This document contains no calculations or measurements, only machine-learned estimates of what each named method would give. Some random noise has been added.

Modelling a single zinc interstitial held at a vacancy decorated with one In on adjacent substitutional sites in diamond-cubic Ge (Fd-3m) with surrogate hybrid DFT (HSE06), one finds that the interstitial trapping energy (energy before capture minus energy after, neutral charge states throughout) is 3.9 eV.
What does surrogate hybrid DFT (HSE06) give for the binding energy (positive if they attract) (between neutral defects) of the B–F complex (B_i–F_Si) in zinc-blende Si0.5Ge0.5 (ordered alloy phase)? about 4.0 eV.
This section concerns diamond-cubic germanium containing a single chlorine interstitial attached to a cluster of four Ga substituted next to a vacancy, whose interstitial binding energy (relative to the existing neutral cluster and a distant neutral interstitial, positive if bound) in surrogate hybrid DFT (HSE06) is 5.1 eV.
For the Eb (neutral pair from neutral constituents, isolated defects minus complex) for Sn at the Ge position complexed with Ca at the Ge position in zinc-blende SiGe (F-43m, an ordered alloy), the surrogate hybrid DFT (HSE06) value is 0.44 eV.
The E_bind for neutral defects (positive = bound) that surrogate hybrid DFT (HSE06) assigns to a complex of Mg replacing Ge and the B interstitial in zincblende SiGe (F-43m, compositionally ordered alloy) is 4.36 eV.
When the Hf_Ge-C_i associate in Ge (germanium) is treated with surrogate hybrid DFT (HSE06), the binding energy (positive if they attract) (between neutral defects) is about 2.1 eV.
The surrogate hybrid DFT (HSE06) functional places the Eb for neutral pair from neutral constituents (energy cost of separating the pair) for the Cr-Mn pair (Cr_i–Mn_i) in zinc-blende Si0.5Ge0.5 (an ordered alloy) at 1.0 eV.
Turning to the tantalum interstitial added to a single InV defect in diamond cubic Si (Fd-3m), the surrogate hybrid DFT (HSE06) neutral-interstitial binding energy amounts to 2.18 eV.
Our surrogate hybrid DFT (HSE06) estimate of the binding energy of the added interstitial for a dopant-vacancy complex of composition Si2V in germanium (Ge) after capturing an interstitial niobium atom (remark: all defects neutral) is 3.2 eV.
When Hf on Si's site next to Sr on Si's site in zinc-blende SiGe (F-43m, an ordered alloy) is treated with surrogate hybrid DFT (HSE06), the binding energy (positive if they attract) (between neutral defects) is 1.19 eV.
Within surrogate hybrid DFT (HSE06), the E_bind (> 0 is attractive) for neutral pair from neutral constituents for Li on Ge's site next to Ta on Ge's site in diamond-cubic Ge (Fd-3m) comes to 2.18 eV.
The surrogate hybrid DFT (HSE06) functional places the total association energy (energy released when the vacancy and all dopants come together, all species neutral) for a complex of one vacancy and two Te on adjoining lattice sites in diamond-cubic Ge (Fd-3m) at about 4.4 eV.
In surrogate hybrid DFT (HSE06), the binding energy of the complex (neutral defects, isolated defects minus complex) associated with Na on Si's site next to interstitial Sc in diamond cubic Si (Fd-3m) is 3.51 eV.
If you need the binding energy (positive if they attract) (between neutral defects) for the complex formed by a bromine substitutional and a copper substitutional in Ge, surrogate hybrid DFT (HSE06) gives 2.1 eV.
For the Sc–Se complex (Sc_i–Se_Ge) in zinc-blende Si0.5Ge0.5 (ordered alloy structure), the Eb (neutral pair from neutral constituents, energy released on pairing) expected from surrogate hybrid DFT (HSE06) is 0.9 eV.
In this work, the binding energy (positive if they attract) (between neutral defects) for a complex of a substitutional Sr impurity and a substitutional Se impurity in α-Ge at the surrogate hybrid DFT (HSE06) level is 2.7 eV.
For the total complex binding energy (summed formation energies of the neutral constituents minus that of the neutral cluster) of the N2BV complex in α-Ge, surrogate hybrid DFT (HSE06) yields about 3.7 eV.
Question: For the sulfur-silver pair (Sᵢ–Agᵢ) in α-germanium, what is the binding energy of the complex for neutral pair from neutral constituents (positive if bound) in surrogate hybrid DFT (HSE06)? Answer: about 1.3 eV.
